| Compound | Theory | Remark | Electron barrier [eV] |
|---|---|---|---|
| Ni3Sn4 on ZnO(10-10) | ML-r2SCAN with HSE06 band edges | this method failed a lab check | 0.05 |
| Ir on β-Ga2O3(100) | ML-r2SCAN with HSE06 band edges | this method failed a lab check | 0.77 |
| ScGa/3C-SiC (001) | ML-r2SCAN with HSE06 band edges | this method failed a lab check | 0.34 |
| Ta3B4 on diamond(001) | ML-r2SCAN with HSE06 band edges | this method failed a lab check | 4.36 |
| YB₁₂/SiGe (001) | ML-r2SCAN with HSE06 band edges | this method failed a lab check | 0.59 |
| ZrPd₃/AlGaN₂ (101̄0) | ML-r2SCAN with HSE06 band edges | this method failed a lab check | 1.83 |
| BaSi₆/Si (001), with segregated Be | ML-r2SCAN with HSE06 band edges | this method failed a lab check | 0.62 |
| LaPt₅/Si (111) | ML-r2SCAN with HSE06 band edges | this method failed a lab check | 0.68 |